Ba5Zn4Y intermetallic (space group Immm, #71) | ML-DFT-r2SCAN | shear modulus μ: 12.6 GPa